ML-r2SCAN+rVV10 gives Zn2CdGeSe4 in C2/m (temperature: 300) an average lattice thermal conductivity κ_L at 300 K without isotope scattering (Boltzmann transport equation, r2SCAN) of 1.4 W/m·K.

ML-r2SCAN+rVV10 predicts that Cmcm Pd3S(111) on Pnma LaYO3(110) (remark: this method failed a lab check) has an interfacial work of separation of 1.4 J/m².

ML-DFT-r2SCAN gives hexagonal SrPd6Al4 in P-6m2 a rigidity modulus of 48 GPa.

ML-DFT-r2SCAN gives the (100) surface plane of orthorhombic Mg3PtZn in Pmmn an E_ads of NH3 (r2SCAN) of -0.8 eV.

ML-DFT-r2SCAN gives the (100) surface plane of orthorhombic HoTiO3 in Pnma an energy of oxygen adsorption with the regularized-restored SCAN (r²SCAN) functional of -2.8 eV.

ML-DFT-r2SCAN gives amorphous Fe47B27Co26 (remark: a learned potential made the glass; the modulus is about 15% above a fully relaxed glass's) an elastic modulus of 195 GPa.

ML-DFT-r2SCAN gives the La3Pd/amorphous HfO2 interface (remark: a learned potential made the glass; this method failed a lab check) an effective work function (EWF) of 3.3 eV.

ML-r2SCAN+rVV10 gives La2CoSb3 in P63/mmc an estimated band-gap energy of 0.0 eV.